{"formula": "KHfF6", "sg": "R-3", "xc": "ML-r2SCAN", "remark": "without LO-TO splitting", "highest-frequency Γ mode without LO–TO splitting [cm^-1]": 599}
{"formula": "BrF", "sg": "Cmcm", "xc": "ML-r2SCAN+rVV10", "remark": "without LO-TO splitting", "highest-frequency Γ mode without LO–TO splitting [cm^-1]": 392}
{"formula": "LiCoMn3O8", "sg": "P2_13", "xc": "ML-r2SCAN+U", "remark": "without LO-TO splitting", "highest-frequency Γ mode without LO–TO splitting [cm^-1]": 718}
{"formula": "C10H16CoO10", "sg": "P-1", "xc": "ML-r2SCAN+U+rVV10", "remark": "without LO-TO splitting", "highest-frequency Γ mode without LO–TO splitting [cm^-1]": 3475}
{"formula": "SbPd3S4", "sg": "P1", "xc": "ML-r2SCAN", "remark": "without LO-TO splitting", "highest-frequency Γ mode without LO–TO splitting [cm^-1]": 358}
{"formula": "SnSO4", "sg": "R3", "xc": "ML-r2SCAN", "remark": "without LO-TO splitting", "highest-frequency Γ mode without LO–TO splitting [cm^-1]": 1158}
{"formula": "La2AlTa2SbO12", "sg": "C2/c", "xc": "ML-HSEsol", "remark": "without LO-TO splitting", "highest-frequency Γ mode without LO–TO splitting [cm^-1]": 858}
{"formula": "MnAlTi5TaO16", "sg": "P2", "xc": "ML-r2SCAN+U", "remark": "without LO-TO splitting", "highest-frequency Γ mode without LO–TO splitting [cm^-1]": 840}
{"formula": "Nd2O3", "sg": "R-3c", "xc": "ML-r2SCAN", "remark": "without LO-TO splitting", "highest-frequency Γ mode without LO–TO splitting [cm^-1]": 545}
{"formula": "LiH2VO2", "sg": "Pnma", "xc": "ML-r2SCAN", "remark": "without LO-TO splitting", "highest-frequency Γ mode without LO–TO splitting [cm^-1]": 2302}
{"formula": "PbCoSiO4", "sg": "P-42m", "xc": "ML-r2SCAN+U", "remark": "without LO-TO splitting", "highest-frequency Γ mode without LO–TO splitting [cm^-1]": 984}
{"formula": "Sr3MgTl4S12", "sg": "P3m1", "xc": "ML-r2SCAN+rVV10", "remark": "without LO-TO splitting", "highest-frequency Γ mode without LO–TO splitting [cm^-1]": 474}
{"formula": "NaYbTe2", "sg": "R-3m", "xc": "ML-r2SCAN", "remark": "without LO-TO splitting", "highest-frequency Γ mode without LO–TO splitting [cm^-1]": 161}
{"formula": "MgZn7Se8", "sg": "P3m1", "xc": "ML-r2SCAN+rVV10", "remark": "without LO-TO splitting", "highest-frequency Γ mode without LO–TO splitting [cm^-1]": 312}
{"formula": "CdAgBi5Te6S3", "sg": "Cm", "xc": "ML-r2SCAN+rVV10", "remark": "without LO-TO splitting", "highest-frequency Γ mode without LO–TO splitting [cm^-1]": 246}
{"formula": "KFe2BiO5", "sg": "P1", "xc": "ML-r2SCAN", "remark": "without LO-TO splitting", "highest-frequency Γ mode without LO–TO splitting [cm^-1]": 745}
{"formula": "Ru2SbO2", "sg": "P63/mmc", "xc": "ML-r2SCAN+rVV10", "remark": "without LO-TO splitting", "highest-frequency Γ mode without LO–TO splitting [cm^-1]": 557}
{"formula": "Co9GeSi2", "sg": "Pmmn", "xc": "ML-r2SCAN", "remark": "without LO-TO splitting", "highest-frequency Γ mode without LO–TO splitting [cm^-1]": 355}
{"formula": "BaHf6O13", "sg": "P-1", "xc": "ML-r2SCAN", "remark": "without LO-TO splitting", "highest-frequency Γ mode without LO–TO splitting [cm^-1]": 793}
{"formula": "Sc2Si2O7", "sg": "C2", "xc": "ML-r2SCAN+U", "remark": "without LO-TO splitting", "highest-frequency Γ mode without LO–TO splitting [cm^-1]": 1077}
{"formula": "CsSbP2S7", "sg": "C2", "xc": "ML-r2SCAN+rVV10", "remark": "without LO-TO splitting", "highest-frequency Γ mode without LO–TO splitting [cm^-1]": 595}
{"formula": "In2AlAs3", "sg": "I-4m2", "xc": "ML-r2SCAN", "remark": "without LO-TO splitting", "highest-frequency Γ mode without LO–TO splitting [cm^-1]": 350}
{"formula": "As8Se8S17", "sg": "Cm", "xc": "ML-r2SCAN", "remark": "without LO-TO splitting", "highest-frequency Γ mode without LO–TO splitting [cm^-1]": 460}
{"formula": "Ba4PdSi2O10", "sg": "Cmce", "xc": "ML-r2SCAN", "remark": "without LO-TO splitting", "highest-frequency Γ mode without LO–TO splitting [cm^-1]": 996}
{"formula": "SrIrTeO6", "sg": "P312", "xc": "ML-r2SCAN", "remark": "without LO-TO splitting", "highest-frequency Γ mode without LO–TO splitting [cm^-1]": 680}
{"formula": "Mg4Te3Se", "sg": "P-43m", "xc": "ML-r2SCAN+rVV10", "remark": "without LO-TO splitting", "highest-frequency Γ mode without LO–TO splitting [cm^-1]": 288}
{"formula": "AlCrO2(OH)2", "sg": "P2_1", "xc": "ML-r2SCAN+U", "remark": "without LO-TO splitting", "highest-frequency Γ mode without LO–TO splitting [cm^-1]": 2825}
{"formula": "AgInOS", "sg": "R3m", "xc": "ML-r2SCAN", "remark": "without LO-TO splitting", "highest-frequency Γ mode without LO–TO splitting [cm^-1]": 489}
{"formula": "WMnO(BO3)", "sg": "Pnma", "xc": "ML-r2SCAN+U", "remark": "without LO-TO splitting", "highest-frequency Γ mode without LO–TO splitting [cm^-1]": 1317}
{"formula": "ClPd3", "sg": "Pm-3m", "xc": "ML-r2SCAN", "remark": "without LO-TO splitting", "highest-frequency Γ mode without LO–TO splitting [cm^-1]": 232}
{"formula": "Ba3FePt2O9", "sg": "P6_3/mmc", "xc": "ML-r2SCAN+U", "remark": "without LO-TO splitting", "highest-frequency Γ mode without LO–TO splitting [cm^-1]": 693}
{"formula": "InTi3O8", "sg": "P1", "xc": "ML-r2SCAN+U", "remark": "without LO-TO splitting", "highest-frequency Γ mode without LO–TO splitting [cm^-1]": 843}